Estimates, from a fitted model

# ML-estimated thermal conductivity [W/(cm K)]; ML-estimated heat of formation [eV/atom]; ML-estimated Debye temperature [K]
LiY<sub>0.2</sub>Lu<sub>0.8</sub>F<sub>4</sub> | 0.0381, -4.03, 370
EuIrZn | 0.114, -0.52, 200
B<sub>2</sub>Cs<sub>2</sub>GdLiO<sub>6</sub> [Pbcm] | 0.0136, -2.79, 290
Ge<sub>3</sub>N<sub>3.339</sub>P<sub>0.371</sub>O<sub>0.22</sub> [Fd-3m] | 0.145, -0.23, 610
PrY<sub>3</sub>Se<sub>6</sub> [P2<sub>1</sub>/m] | 0.0121, -2.15, 240
Bi3Ga5O12 | 0.0395, -1.83, 380
BaMnS3 | 0.0100, -1.45, 260
Li3NdAs2 | 0.0288, -1.10, 370
CoSbO [Pbca] | 0.062, -0.90, 420
Rb<sub>0.04</sub>K<sub>0.96</sub>Br | 0.0268, -2.04, 170
LiEu<sub>2</sub>AuI<sub>4</sub>Cl<sub>6</sub> | 0.0059, -1.45, 130
GdSbIr | 0.060, -0.94, 220
TiBi<sub>2</sub>Se<sub>3</sub>S<sub>2</sub> | 0.0080, -0.69, 190
Rb<sub>3</sub>In<sub>2</sub>I<sub>6</sub>Cl<sub>3</sub> | 0.00370, -1.30, 110
YAlSbP | 0.0411, -0.95, 300
KAsS<sub>2</sub> | 0.0151, -0.73, 190
Sr3InAs3 | 0.0121, -1.10, 240
Mn2.97Fe0.03O4 | 0.0438, -2.03, 490
Rb<sub>3</sub>Bi<sub>2</sub>I<sub>6</sub>Cl<sub>3</sub> [P-3m1] | 0.00245, -1.15, 120
CrGa2 | 0.121, -0.12, 330
MgSnP<sub>2</sub> | 0.078, -0.42, 350
Si<sub>0.27</sub>Ge<sub>0.73</sub> [P6<sub>3</sub>/mmc] | 0.235, -0.04, 410
NaAgSe | 0.0078, -0.68, 210
SrH<sub>4</sub>SO<sub>6</sub> | 0.0104, -1.75, 340